Rough figures, taken from calculations and perturbed at random.

With approximate hybrid DFT (HSE06), the E_b for neutral pair from neutral constituents (positive means attraction) for a Si–Si defect pair (Si_La–Si_La) in A-La2O3 is 0.84 eV.
Entry for a selenium–zinc divacancy (Vac_Se–Vac_Zn) in ZnSe: approximate hybrid DFT (HSE06) E_b for neutral pair from neutral constituents (positive means attraction) = 3.63 eV.
The approximate hybrid DFT (HSE06) E_b for neutral pair from neutral constituents (positive means attraction) for a Mg–H defect pair (Mg_Hf–H_i) in ferroelectric orthorhombic HfO2 (remark: the host may rearrange around Mg_Hf(0)) is 5.0 eV.
For a system consisting of a F–Si defect pair (F_C–Si_C) in 4H-SiC, the approximate hybrid DFT (HSE06) E_b for neutral pair from neutral constituents (positive means attraction) is about 1.39 eV.
The approximate hybrid DFT (HSE06) number for the E_b for neutral pair from neutral constituents (positive means attraction) of a Ga–P defect pair (Ga_Cd–P_Te) in CdTe is 1.80 eV.
In approximate hybrid DFT (HSE06), the E_b for neutral pair from neutral constituents (positive means attraction) associated with an Al–vacancy defect pair (Al_Zn–Vac_O) in monoclinic InGaZnO4 (P2/m, atomically ordered alloy) is about -0.79 eV.
With exchange and correlation described by approximate hybrid DFT (HSE06), the E_b for neutral pair from neutral constituents (positive means attraction) for a C–O defect pair (C_P–O_P) in InP is about 1.32 eV.
Our approximate hybrid DFT (HSE06) estimate of the E_b for neutral pair from neutral constituents (positive means attraction) for a Mg–Sc defect pair (Mg_Hf–Sc_Hf) in ferroelectric orthorhombic HfO2 (remark: the host may rearrange around Mg_Hf(0)) is 0.83 eV.
Q: What is the approximate hybrid DFT (HSE06) E_b for neutral pair from neutral constituents (positive means attraction) for a C–Mg defect pair (C_O–Mg_Hf) in monoclinic ordered Hf0.5Zr0.5O2 (Pc, atomically ordered alloy) (remark: the host may rearrange around Mg_Hf(0))? A: 5.70 eV.
Going by approximate hybrid DFT (HSE06), the E_b for neutral pair from neutral constituents (positive means attraction) for F on N's site next to Fe on Ga's site in wurtzite GaN (P63mc) should be about 1.38 eV.
For reference, the approximate hybrid DFT (HSE06) E_b for neutral pair from neutral constituents (positive means attraction) for a Mg–N defect pair (Mg_In–N_P) in InP is about 0.8 eV.
As for a C–vacancy defect pair (C_N–Vac_Ga) in GaN (remark: C_N–v_Ga(0) can rearrange into a lower defect; C_N–v_Ga can rearrange into a lower defect), the E_b for neutral pair from neutral constituents (positive means attraction) with approximate hybrid DFT (HSE06) comes out at 2.50 eV.
The table lists the approximate hybrid DFT (HSE06) E_b for neutral pair from neutral constituents (positive means attraction) for a C–vacancy defect pair (C_S–Vac_S) in 2H-MoS2 as 1.6 eV.
Going by approximate hybrid DFT (HSE06), the E_b for neutral pair from neutral constituents (positive means attraction) for a N–H defect pair (N_O–H_i) in rutile SnO2 (P4_2/mnm) should be 2.2 eV.
Within the approximate hybrid DFT (HSE06) approximation, the E_b for neutral pair from neutral constituents (positive means attraction) for La on Zr's site next to Ta on Zr's site in monoclinic ZrO2 (P21/c) takes the value 4.20 eV.
